Neural-network predictions for real and hypothetical materials:

[ML-DFT (r2SCAN)] TaRe3N (P4/nmm): E_form = -0.43 eV per atom
[ML-DFT (r2SCAN)] SrPdSnSb (Cmcm): ρ(300 K) = 34.4 uOhm cm